The following values are all machine-learning estimates of the named functional's results, rather than calculations or measurements. Some random noise has been added.

Applied to Bi at a site normally held by O and Pt at an interstitial site in adjacent positions in the ZnO lattice, ML-estimated HSE06 gives the pair stabilization energy (energy saved by combining two neutral defects into a neutral complex) as 2.2 eV.
The table lists the ML-estimated HSE06 binding energy (neutral pair relative to its separate neutral parts, positive if bound) for the first-neighbour pair formed by one Ta atom in an interstitial position and a substitutional Li atom in Si as 3.2 eV.
ML-estimated HSE06 predicts the neutral-state binding energy for Ag on the Si sublattice next to Ru occupying one Ge site in SiGe, ordered as zinc blende (the real alloy is random) to be 0.22 eV.
The relaxed work of separation (impurity left on the energetically preferred surface) obtained with ML-estimated r2SCAN for a layer of In(101) on a substrate of B-type pentoxide-type Ta2O5(111) with an amount of H equivalent to 1/3 ML sandwiched between them (remark: not checked against measurements) is 0.3 J/m².
The entry for an overlayer of Cu(001) on baddeleyite-type HfO2(-111) with B at a coverage of 2/3 ML at the buried interface (remark: this method failed a lab check: a work of adhesion's change between two substrates) records the ML-estimated r2SCAN+rVV10 interfacial work of separation (both surfaces relaxed, impurity retained by the one that binds it more strongly) as 1.29 J/m².
Within ML-estimated HSE06, the pairing energy (isolated neutral defects minus neutral pair, positive if bound) for the first-neighbour pair formed by substitutional Bi on the O site and the Co_Sn substitutional defect in litharge-type SnO comes to 1.2 eV.
For the bulk-to-interface transfer energy (dopant energy at the best interface site minus that in the semiconductor) of the Zn interstitial at the plane of contact between amorphous PrYO3 and Ge(001) (remark: an idealized interface; a learned potential made the glass), ML-estimated r2SCAN yields about -0.99 eV.
Modelling the TiAl(101)/CaZrO3(001) (orthorhombic perovskite structure) interface after the addition of 1.3e15 N atoms per square centimetre (remark: this method failed a lab check: a work of adhesion's change between two substrates) with ML-estimated r2SCAN+rVV10, one finds that the work of separation (relaxed, with the impurity staying on whichever surface gives the lower energy) is 1.9 J/m².
The table lists the ML-estimated r2SCAN interfacial dopant segregation energy for the Pb (fcc)/Si(110) heterointerface hosting a single In atom replacing Si (remark: an idealized interface) as -1.2 eV.
At the ML-estimated HSE06 level, the total binding energy (energy released on assembling the neutral cluster from isolated neutral defects) for a single BSeV defect in Si (Fd-3m) is about 3.67 eV.
The ML-estimated r2SCAN functional places the segregation energy per atom (most stable interface position minus a position inside the semiconductor) for an interface between YIn3 and Si(001) containing Mg on a host lattice site (remark: an idealized interface) at -2.47 eV.
